| compound | functional | remark | result |
|---|---|---|---|
| Zn₀.₃₁₂₅Cd₀.₆₈₇₅Se–InAs₀.₅P₀.₅ heterointerface, strained to In₀.₆₈₇₅Ga₀.₃₁₂₅As (001) | ML-HSE06 + spin-orbit coupling | this method failed a lab check | VBM of Zn₀.₃₁₂₅Cd₀.₆₈₇₅Se relative to InAs₀.₅P₀.₅ -0.6 eV |
| GaSb–Al₀.₇₅Ga₀.₂₅As₀.₃₇₅P₀.₆₂₅ heterointerface, strained to GaAs (001) | ML-HSE06 + spin-orbit coupling | this method failed a lab check | VBM of GaSb relative to Al₀.₇₅Ga₀.₂₅As₀.₃₇₅P₀.₆₂₅ 1.7 eV |